Estimates for ideal, clean interfaces

Formula; Functional; Remark; Work of separation (WoS) [J m⁻²]
Sr(001) on LaOBr(001) (matlockite structure); ML-predicted r2SCAN+rVV10; this method failed a lab check: a work of adhesion's change between two substrates; 0.37